At the ML-r2SCAN meta-GGA level, orthorhombic Al10Ir15Mn2Tc (Immm) shows a highest plasma frequency ωp in any direction of 3.59 eV.
At the ML-r2SCAN meta-GGA level, orthorhombic Ag5Pd6Si (Immm) shows a calculated density of 10.7 g/cm3.
At the ML-r2SCAN meta-GGA level, tetragonal S9Sc2SeZr4 (I4/mmm) shows a ρλ along the worst axis of 72 ×10⁻¹⁶ Ω m².
At the ML-r2SCAN+rVV10 shifted to the HSE06 gap level, tetragonal Ca6P2Te3 (P42) shows a c-axis refractive index at 589 nm of 2.91.
At the ML-r2SCAN meta-GGA level, orthorhombic As5Co2Pt3 (Cmc21) shows an electronic density of states at the Fermi level N(EF) of 0.298 per eV per atom.
At the ML-r2SCAN meta-GGA level, LiSc(HAsO4)2 (Cc) shows a r2SCAN band gap without spin-orbit coupling of 4.83 eV.
At the ML-r2SCAN meta-GGA level, Zr12Pt5In (Immm) shows a real part of the dielectric constant at a wavelength of 633 nm of -3.1.
According to ML-r2SCAN meta-GGA, TaRu6Ga5 (Cmmm) has a spectral extent of optical hyperbolicity of 0.000 eV.
According to ML-r2SCAN meta-GGA, tetragonal In4IrLa2Ru (P4/nmm) has an imaginary part of the interband dielectric function at 1.25 eV of 21.0.
At the ML-r2SCAN meta-GGA level, NbPtB3 (Cmcm) shows a ratio of bulk modulus to shear modulus of 2.53.
According to ML-r2SCAN meta-GGA, monoclinic CCa6La2N2O12S8 (Pc) has a total infrared absorption intensity of 16560 km/mol.
At the ML-r2SCAN+U+rVV10 level, orthorhombic Cs2CuO2 (Immm) shows an energy gain of the FM state over the most stable alternative spin configuration of -4 meV per magnetic atom.